ML estimates for possibly hypothetical materials:

Compound & Method & Remark & Static dielectric constant \\
\hline
amorphous B57N43 at 2.482 g/cm³ & ML-r2SCAN & a learned potential made the glass & 8.4 \\
amorphous As17Se49S25Te9 & ML-r2SCAN & a learned potential made the glass & 10.3 \\